Estimated by a model fitted to DFT

estimated r²SCAN+rVV10 run on Pnma TaVO5(100) on P-3m1 Hf2N2S(01-11) finished: ideal work of separation (W_sep) = 0.6 J/m^2
estimated r²SCAN+rVV10 run on Hf3Si2(110)/Ca2Sn(100) (remark: this method failed a lab check: work of separation) finished: ideal work of separation (W_sep) = 1.8 J/m^2
estimated r²SCAN+rVV10 run on NbIr(100)/PdCoO2(01-12) finished: ideal work of separation (W_sep) = 4 J/m^2
estimated r²SCAN+rVV10 run on Imm2 Cu2GeTe3(121) on P63/mmc Na3Sb(10-10) (remark: this method failed a lab check: work of separation) finished: ideal work of separation (W_sep) = 0.7 J/m^2
estimated r²SCAN+rVV10 run on PdTe(10-10)/Ta2Se3(10-1) finished: ideal work of separation (W_sep) = 0.5 J/m^2
estimated r²SCAN+rVV10 run on Ca(100)/Lu(10-10) finished: ideal work of separation (W_sep) = 1.5 J/m^2
estimated r²SCAN+rVV10 run on CuAl2(211)/ε-GaSe(0001) (remark: this method failed a lab check: work of separation) finished: ideal work of separation (W_sep) = 0.4 J/m^2
estimated r²SCAN+rVV10 run on AlAs(111)A/CuBr(111)A finished: ideal work of separation (W_sep) = 1.2 J/m^2
estimated r²SCAN+rVV10 run on P-6m2 TaN(10-10) on P63/mmc PtSn(10-10) finished: ideal work of separation (W_sep) = 1 J/m^2
estimated r²SCAN+rVV10 run on Ti2Se(110)/Pt5Se4(001) finished: ideal work of separation (W_sep) = 3.1 J/m^2
estimated r²SCAN+rVV10 run on NdHg(111)/HoTl(110) finished: ideal work of separation (W_sep) = 1.9 J/m^2
estimated r²SCAN+rVV10 run on P42/n Zr3Ge(100) on Pm-3m YZn(100) finished: ideal work of separation (W_sep) = 2.9 J/m^2
estimated r²SCAN+rVV10 run on Ag2BaSnSe4(010)/LaSeF(0001) finished: ideal work of separation (W_sep) = 0.6 J/m^2
estimated r²SCAN+rVV10 run on NaI(110)/tetragonal ZrO2(101) finished: ideal work of separation (W_sep) = 0.5 J/m^2
estimated r²SCAN+rVV10 run on Fe(110)/Bi2O2Se(103) (remark: this method failed a lab check: work of separation) finished: ideal work of separation (W_sep) = 2 J/m^2
estimated r²SCAN+rVV10 run on NbGa3(101)/NbAs(001) finished: ideal work of separation (W_sep) = 4.1 J/m^2
estimated r²SCAN+rVV10 run on Zr(0001)/WN(10-10) finished: ideal work of separation (W_sep) = 4.2 J/m^2
estimated r²SCAN+rVV10 run on Pa(101)/BP(111)B (remark: this method failed a lab check: work of separation) finished: ideal work of separation (W_sep) = 3.5 J/m^2
estimated r²SCAN+rVV10 run on PtGe2(110)/TmAu(110) finished: ideal work of separation (W_sep) = 2.4 J/m^2
estimated r²SCAN+rVV10 run on Pt2Si(101)/SrWO4(112) (remark: this method failed a lab check: work of separation) finished: ideal work of separation (W_sep) = 0.7 J/m^2
estimated r²SCAN+rVV10 run on Tc(0001)/Pd3S(001) finished: ideal work of separation (W_sep) = 3.3 J/m^2
estimated r²SCAN+rVV10 run on HfB12(100)/K2PdCl4(001) (remark: this method failed a lab check: work of separation) finished: ideal work of separation (W_sep) = 0.3 J/m^2
estimated r²SCAN+rVV10 run on BiF3(010)/BaAgP(10-10) finished: ideal work of separation (W_sep) = 0.8 J/m^2
estimated r²SCAN+rVV10 run on Na(110)/PtSn2(111) finished: ideal work of separation (W_sep) = 1.2 J/m^2